Estimates from a network trained on simulations for known or invented materials (not first-principles results):

With ML-r2SCAN+rVV10, we obtain for triclinic Ti3H4KN3OS3 (space group P-1) an electron band mass of 2.4 m₀.
Calculations on Si vacancy diffusion in hexagonal FeSi4 (space group P6122) (path: the easiest) with ML-r2SCAN on a learned potential's paths yield an E_mig of 0.5 eV.
With ML-DFT (r2SCAN), we obtain for the O–Si antisite pair in monoclinic Cu2Si2O5 (space group P21) (charge: 0) an energy required to interchange two atoms on nearby lattice sites of 8.7 eV.
Calculations on the tetragonal BaGaScSe4(100) surface (space group P4/nbm) with ML-r2SCAN+rVV10 yield a valence band maximum below the vacuum level of 6.0 eV.